These calculated values have been blurred a little, so none is exact

approximate HSE06 predicts that a complex of O substituting for N and the N monovacancy at nearest-neighbour separation in β-Si3N4 has a binding energy (positive if they attract) (O_N(+1) + v_N(-1) → O_N–v_N(0)) of 1.84 eV.

approximate HSE06 predicts that substitutional Pt on the Si sublattice in diamond cubic Si (Fd-3m) has a +1/0 thermodynamic level below the CBM of 0.93 eV.

approximate HSE06 gives silicon substituting for indium next to a missing arsenic atom in CuAu-I ordered InGaAs2 (P-4m2) (an ordered alloy) (remark: the host may rearrange around Si_In–v_As(0)) a binding energy of the pair in charge state 0 of -0.03 eV.

approximate HSE06 gives a V_Si vacancy in hafnon (HfSiO4) (remark: v_Si(-4) may not be converged; v_Si can rearrange into a lower defect) a ε(-1/-4) − E_V of 2.88 eV.

approximate HSE06 gives one P atom in place of a host C atom as a nearest neighbour of the S_C substitutional defect in C (Fd-3m) a depth of the +1/-1 level below the CBM of 1.16 eV.

approximate HSE06 predicts that the Hf_Al-N_O complex in θ-Al2O3 has a ε(-1/-2) referenced to the valence band edge of 6.82 eV.

approximate HSE06 gives the Al_Hf-Ga_Hf complex in Hf0.5Zr0.5O2 in hafnia's polar orthorhombic form, with Hf and Zr in alternate (001) planes (remark: some electrons of Al_Hf–Ga_Hf(-4) may be the host's own; Al_Hf–Ga_Hf(-4) may not be converged) a transition level above valence band (-2/-4) of 5.48 eV.

approximate HSE06 gives a magnesium atom occupying a silicon site next to a V_C vacancy in 4H-SiC (P63mc) a neutral-state association energy of 4.55 eV.

approximate r2SCAN predicts that Ge-site Se with an adjacent Ge vacancy [-2] in germanium has a migration energy (in all three dimensions) of 1.2 eV.

approximate HSE06 gives the nearest-neighbour pair of P substituting for Si and the V_O defect in zircon-type ZrSiO4 a binding energy of the neutral pair of 2.31 eV.

approximate HSE06 predicts that Nb occupying one Ti site immediately neighbouring one Al atom in place of a host Ti atom in tetragonal SrTiO3 (I4/mcm) (remark: sensitive to the host's soft mode; the perfect host can distort, which the reference lacks) has an equilibrium binding energy at mid-gap of 0.01 eV.

approximate HSE06 gives the Al_Hf-In_Hf complex in monoclinic HfO2 (P21/c) (remark: the host may rearrange around Al_Hf–In_Hf(+1); a lower state of Al_Hf–In_Hf(+1) may be missing; the host may rearrange around Al_Hf(+1); the host may rearrange around In_Hf(+1)) a binding energy at E_F = the host's own trapped hole's level of 1.24 eV.

approximate r2SCAN gives potassium migration by the interstitial mechanism in AlN (P63mc) (wurtzite, charge +1) (remark: r2SCAN's barrier changed by +0.34 eV from the smaller supercell to the larger, so it may not be converged in the cell's size) a diffusion barrier (within the (0 0 1) plane) of 1.02 eV.

approximate r2SCAN predicts that Te on the As site paired with a As vacancy carrying total charge +2 in GaAs (F-43m) (zinc-blende) (remark: The guest and the vacancy have formal charges of one sign, so they may repel, and be kept together only by the definition; The lowest form's or the saddle's largest moves, in the smaller cell and then in HSE06, add up to over 0.8 Å, so HSE06's value is less sure) has a hopping barrier for long-range diffusion (in all three dimensions) of 3.26 eV.

approximate HSE06 gives Na at a site normally held by Zn with the Li interstitial as its nearest neighbour in wurtzite ZnO (remark: a level of Na_Zn may be missing) a charge-neutral pair binding energy of 3.21 eV.

approximate HSE06 gives the 1NN complex of an empty O lattice site with Ge substituting for La in A-La2O3 a binding energy of the +3 complex of 0.04 eV.

approximate HSE06 gives Mn on the Ga site paired with a vacancy on the N site in wurtzite GaN a position of the +1/0 level above the VBM of 0.69 eV.

approximate HSE06 gives aluminum in place of one yttrium atom next to calcium replacing an yttrium atom in bixbyite Y2O3 a 0/-1 transition level relative to the CBM (downward) of 4.46 eV.

approximate HSE06 predicts that a nearest-neighbor pair of the In vacancy and Ga substituting for In in bixbyite In2O3 (remark: Ga_In–v_In(+2) can rearrange into a lower defect; the host may rearrange around Ga_In–v_In(+2); the host may rearrange around Ga_In–v_In(+1)) has a (+2/+1) level measured from the valence band maximum of 0.96 eV.

approximate HSE06 gives a Sb_Sn substitution beside Sb in place of one Sn atom in rutile SnO2 (P42/mnm) a charge-neutral pair binding energy of 0.03 eV.

approximate HSE06 predicts that a Be_Al substitution next to a vacancy on the As site in zinc-blende AlAs has a ε(+2/0) referenced to the valence band edge of 0.86 eV.

approximate HSE06 predicts that P occupying one Ge site next to the O vacancy in quartz-type GeO2 (remark: the host may rearrange around P_Ge(-1)) has an energy released by the reaction P_Ge(-1) + v_O(0) → P_Ge–v_O(-1) of 0.12 eV.

approximate HSE06 predicts that migration of interstitial sodium in WSe2 (P63/mmc) (bulk 2H, charge +1) (remark: r2SCAN's barrier changed by -0.11 eV from the smaller supercell to the larger, so it may not be converged in the cell's size) has a migration barrier (within the (0 0 1) plane) of 0.52 eV.

approximate HSE06 gives interstitial W diffusion in Sc2O3 (Ia-3) (bixbyite, charge +6) (remark: r2SCAN's barrier changed by -1.05 eV from the smaller supercell to the larger, so it may not be converged in the cell's size; In r2SCAN a form with the displaced host atom further from the guest, or the host further rearranged, lies up to 1.3 eV below the lowest compact form) a long-range migration barrier (in all three dimensions) of 2.26 eV.

approximate HSE06 gives Li substituting for Ga in β-Ga2O3 a (-1/-2) level measured from the valence band maximum of 2.1 eV.

approximate HSE06 predicts that the first-neighbour pair formed by N at a site normally held by O and N at a site normally held by O in crystalline InGaZnO4, with Ga and Zn ordered in rows has a binding energy of the complex formed via N_O(-1) + N_O(-1) → N_O–N_O(-2) of -0.24 eV.

approximate r2SCAN gives N(i) [+3] in rhombohedral LiTaO3 a diffusion barrier (within the (0 0 1) plane) of 0.63 eV.

approximate HSE06 predicts that the N_B-V_B complex in bulk hexagonal BN (remark: N_B–v_B(+3) can rearrange into a lower defect; a lower state of N_B–v_B(+3) may be missing; N_B–v_B(+3) may not be converged; N_B–v_B(+2) may not be converged) has a (+3/+2) level measured from the valence band maximum of 0.36 eV.

approximate r2SCAN gives the interstitial Ti atom, q = +2 in SnO (P4/nmm) (tetragonal) (remark: r2SCAN's barrier changed by +0.40 eV from the smaller supercell to the larger, so it may not be converged in the cell's size) a migration barrier (within the (0 0 1) plane) of 1.86 eV.

approximate HSE06 gives mobile interstitial Si in the 0 charge state in YF3 (orthorhombic) a long-range migration barrier (along [0 1 0]) of 0.26 eV.

approximate HSE06 predicts that Mg on Ti's site next to a vacancy of O in rutile (TiO2) (remark: sensitive to the host's soft mode; the host may rearrange around Mg_Ti–v_O(+2)) has a pair binding energy (Mg_Ti(0) + v_O(+2) → Mg_Ti–v_O(+2)) of 0.59 eV.